Task: estimate the ML-HSE06 + spin-orbit coupling result for the interface of InAs$_{1-x}$P$_{x}$ (x = 0.625) with InAs on InP(110) (remark: this method failed a lab check).
Answer: VBO (InAs$_{0.375}$P$_{0.625}$ relative to InAs) -0.4 eV

Task: estimate the ML-HSE06 + spin-orbit coupling result for the interface of AlAs$_{1-x}$Sb$_{x}$ (x = 0.1875) with In$_{x}$Al$_{1-x}$As (x = 0.3125) on Al$_{0.6875}$Ga$_{0.3125}$As(110) (remark: this method failed a lab check).
Answer: VBO (AlAs$_{0.8125}$Sb$_{0.1875}$ relative to In$_{0.3125}$Al$_{0.6875}$As) 0.1 eV

Q: What does ML-HSE06 + spin-orbit coupling give for Ge/AlAs0.75P0.25 on AlAs0.5625P0.4375(001) (remark: this method failed a lab check)?
A: The VBO (Ge relative to AlAs$_{0.75}$P$_{0.25}$) is 1.4 eV.

Q: What does ML-HSE06 + spin-orbit coupling give for the interface of GaAs$_{1-x}$Sb$_{x}$ (x = 0.3125) with Si$_{1-x}$Ge$_{x}$ (x = 0.1875) on InAs$_{0.5}$P$_{0.5}$(001) (remark: this method failed a lab check)?
A: The VBO (GaAs$_{0.6875}$Sb$_{0.3125}$ relative to Si$_{0.8125}$Ge$_{0.1875}$) is 0.1 eV.

Q: What does ML-HSE06 + spin-orbit coupling give for Si0.375Ge0.59375Sn0.03125/Ge on Ge0.875Sn0.125(110) (remark: this method failed a lab check)?
A: The VBO (Si$_{0.375}$Ge$_{0.59375}$Sn$_{0.03125}$ relative to Ge) is -0.2 eV.

Task: estimate the ML-HSE06 + spin-orbit coupling result for the interface of In$_{0.6875}$Al$_{0.3125}$As$_{0.75}$P$_{0.25}$ with In$_{x}$Al$_{1-x}$As (x = 0.25) on InP(001) (remark: this method failed a lab check).
Answer: VBO (In$_{0.6875}$Al$_{0.3125}$As$_{0.75}$P$_{0.25}$ relative to In$_{0.25}$Al$_{0.75}$As) 0.1 eV

Q: What does ML-HSE06 + spin-orbit coupling give for the interface of In$_{x}$Al$_{1-x}$N (x = 0.25) with Cd$_{x}$Zn$_{1-x}$O (x = 0.1875) on ZnO(0001) (remark: this method failed a lab check)?
A: The VBO (In$_{0.25}$Al$_{0.75}$N relative to Cd$_{0.1875}$Zn$_{0.8125}$O) is -0.3 eV.

Q: What does ML-HSE06 + spin-orbit coupling give for the interface of In$_{x}$Al$_{1-x}$As (x = 0.75) with In$_{0.25}$Ga$_{0.75}$P$_{0.375}$Sb$_{0.625}$ on InAs$_{0.4375}$P$_{0.5625}$(110) (remark: this method failed a lab check)?
A: The VBO (In$_{0.75}$Al$_{0.25}$As relative to In$_{0.25}$Ga$_{0.75}$P$_{0.375}$Sb$_{0.625}$) is -0.5 eV.

Q: What does ML-HSE06 + spin-orbit coupling give for the interface of AlAs with In$_{0.5}$Al$_{0.5}$As$_{0.5625}$P$_{0.4375}$ on GaAs(001) (remark: this method failed a lab check)?
A: The VBO (AlAs relative to In$_{0.5}$Al$_{0.5}$As$_{0.5625}$P$_{0.4375}$) is -0.2 eV.

Task: estimate the ML-HSE06 + spin-orbit coupling result for In0.625Ga0.375As/ZnTe on In0.5Ga0.5As(001) (remark: this method failed a lab check).
Answer: VBO (In$_{0.625}$Ga$_{0.375}$As relative to ZnTe) -0.1 eV

Q: What does ML-HSE06 + spin-orbit coupling give for the interface of Si$_{1-x}$Ge$_{x}$ (x = 0.0625) with Ge on Si(001) (remark: this method failed a lab check)?
A: The VBO (Si$_{0.9375}$Ge$_{0.0625}$ relative to Ge) is -1.0 eV.

Q: What does ML-HSE06 + spin-orbit coupling give for the interface of In$_{x}$Ga$_{1-x}$P (x = 0.3125) with Al$_{x}$Ga$_{1-x}$As (x = 0.875) on GaAs(110) (remark: this method failed a lab check)?
A: The VBO (In$_{0.3125}$Ga$_{0.6875}$P relative to Al$_{0.875}$Ga$_{0.125}$As) is 0.1 eV.

Q: What does ML-HSE06 + spin-orbit coupling give for the interface of InAs$_{1-x}$Sb$_{x}$ (x = 0.0625) with Zn$_{0.0625}$Cd$_{0.5625}$Mg$_{0.375}$Te on In$_{0.625}$Ga$_{0.375}$Sb(001) (remark: this method failed a lab check)?
A: The VBO (InAs$_{0.9375}$Sb$_{0.0625}$ relative to Zn$_{0.0625}$Cd$_{0.5625}$Mg$_{0.375}$Te) is 0.6 eV.

Q: What does ML-HSE06 + spin-orbit coupling give for In0.6875Ga0.3125As0.875Sb0.125/GaSb on AlSb(001) (remark: this method failed a lab check)?
A: The VBO (In$_{0.6875}$Ga$_{0.3125}$As$_{0.875}$Sb$_{0.125}$ relative to GaSb) is -0.3 eV.

Task: estimate the ML-HSE06 + spin-orbit coupling result for AlN/In0.25Al0.75N on ZnO(0001) (remark: this method failed a lab check).
Answer: VBO (AlN relative to In$_{0.25}$Al$_{0.75}$N) -0.2 eV

Task: estimate the ML-HSE06 + spin-orbit coupling result for the interface of InAs$_{1-x}$Sb$_{x}$ (x = 0.0625) with CdS on ZnTe(001) (remark: this method failed a lab check).
Answer: VBO (InAs$_{0.9375}$Sb$_{0.0625}$ relative to CdS) 1.3 eV